Estimates, from a fitted model

Bear in mind that Cu2ZnSnS2.39Se1.61 has an ML-estimated band gap of 1.7 eV.